Surrogate-model predictions

[estimated HSE06] wurtzite GaN, Ag_Ga-Cd_Ga pair: equilibrium binding energy at the valence band's top = 0.31 eV
[estimated HSE06] silicon, Pd_Si-O_i complex: binding energy (attraction positive) for Pd_Si(0) + O_i(0) → Pd_Si–O_i(0) = 0.57 eV
[ML-estimated HSE06] monoclinic ZrO2 (P21/c), interstitial N with O at an interstitial site as its nearest neighbour: binding energy (positive if they attract) (N_i(+1) + O_i(0) → N_i–O_i(+1)) = 0.99 eV
[surrogate HSE06] α-Al2O3, vacant Al site beside W on the Al site (remark: shallow levels aren't counted): +3/+2 level below the conduction band minimum = 7.92 eV
[ML-predicted HSE06] zinc-blende GaSb, Nb on Ga's site next to Zn on Ga's site: binding energy at E_F = the conduction band's bottom = 0 eV
[ML-HSE06] 4H-SiC, C substituting for Si next to Sc at a C site: binding energy for all-neutral constituents = 2.37 eV
[surrogate HSE06] rhombohedral LaAlO3, W on Al's site next to Zn on La's site: binding energy for W_Al(+3) + Zn_La(+1) → W_Al–Zn_La(+4) = 0.14 eV
[ML-HSE06] rock-salt MgO, B_Mg substitution next to sulfur substituting for oxygen: binding energy, neutral complex from neutral partners = 1.5 eV
[ML-predicted r2SCAN] ZnO (P63mc), +1 state of diffusing Co interstitials, wurtzite: migration barrier = 0.77 eV
[surrogate HSE06] fluorite CaF2, +1 state of diffusing Pt interstitials: kinetic barrier to long-range diffusion = 1.66 eV
[ML-HSE06] rutile GeO2 (P42/mnm), As_Ge-Mg_Ge pair (remark: shallow levels aren't counted): location of ε(+1/0) above the valence band edge = 0.47 eV
[surrogate HSE06] wurtzite AlN, nearest-neighbour pair of one Mn atom in place of a host Al atom and the Ti_Al substitutional defect: neutral complex dissociation energy = 2.04 eV
[ML-predicted r2SCAN] HfO2, interstitial W with charge +6, monoclinic: rate-limiting migration barrier = 2.54 eV
[estimated HSE06] anatase TiO2, nearest-neighbor pair of Si substituting for Ti and Cl on the O site (remark: shallow levels aren't counted): transition level below conduction band (+3/+1) = 2.39 eV
[ML-predicted HSE06] beta-Si3N4 (P63/m), nearest-neighbour configuration of interstitial H and one Zn atom in place of a host Si atom (remark: shallow levels aren't counted): thermodynamic -1/-3 level above the valence band = 4.8 eV
[ML-HSE06] bixbyite Y2O3, C on O's site next to interstitial C (remark: shallow levels aren't counted): transition level above valence band (+2/0) = 3.43 eV
[surrogate HSE06] sphalerite-type CdTe, complex of a H atom at an interstitial site and an extra, interstitial Mn atom: binding energy of the complex formed via H_i(+1) + Mn_i(0) → H_i–Mn_i(+1) = 0.54 eV
[ML-estimated HSE06] tetragonal SrTiO3, substitutional Ge on the Ti site as a nearest neighbour of La substituting for Ti (remark: shallow levels aren't counted): 0/-1 ionization level above the VBM = 0.7 eV
[estimated HSE06] wurtzite BeO, Na on the Be sublattice next to the Na_Be substitutional defect (remark: shallow levels aren't counted): E(+2/+1) − E_VBM = 0.15 eV
[surrogate r2SCAN] YF3 (Pnma), interstitial Sb atom in charge state -1, orthorhombic: migration barrier = 0.68 eV
[ML-estimated r2SCAN] Ga2O3 (C2/m), Si substituting O and migrating via a O vacancy carrying total charge 0, β-phase: hopping barrier for long-range diffusion = 2.9 eV
[ML-estimated HSE06] HfZrO4 (Pc), Ca_Hf-La_Hf pair, an ordered alloy: binding energy (positive if they attract) (Ca_Hf(-2) + La_Hf(-1) → Ca_Hf–La_Hf(-3)) = -0.28 eV
[ML-predicted r2SCAN] Ag, interstitial F, fcc: hopping barrier for long-range diffusion = 0.3 eV
[surrogate HSE06] germanium, Cl_Ge-Mg_Ge complex: equilibrium binding energy at mid-gap = 2.28 eV
[ML-predicted HSE06] cassiterite (SnO2), one S atom in place of a host O atom next to a vacancy on the O sublattice: binding energy of the +8 complex = -2.62 eV
[ML-HSE06] 2H-WSe2, complex of a Li atom occupying a W site and Mg replacing a W atom: binding energy (positive if they attract) (Li_W(+1) + Mg_W(0) → Li_W–Mg_W(+1)) = 1.69 eV
[surrogate HSE06] hexagonal La2O3 (P-3m1), O interstitial immediately neighbouring a single Ni interstitial: pair binding energy (Ni_i(+1) + O_i(-2) → Ni_i–O_i(-1)) = 0.77 eV
[ML-HSE06] diamond (C), complex of an extra, interstitial hydrogen atom and a Li_i interstitial: charge-conserving binding energy for H_i(+1) + Li_i(+1) → H_i–Li_i(+2) = -0.36 eV
[estimated HSE06] In2O3 (Ia-3), -4 state of Ba(In) diffusing via V(In), bixbyite: energy barrier for diffusion (excluding formation) = 2.37 eV
[surrogate HSE06] bulk 2H-MoS2, Br in interstitial configuration in the +3 charge state: diffusion barrier = 1.04 eV
[ML-HSE06] zinc-blende InP, Re on In's site next to interstitial Fe: binding energy associated with Re_In(0) + Fe_i(0) → Re_In–Fe_i(0) = 0.41 eV
[ML-predicted HSE06] zinc-blende ZnS (F-43m), As_S-Ca_Zn pair: stabilization energy of the pair in As_S(+1) + Ca_Zn(0) → As_S–Ca_Zn(+1) = 0.2 eV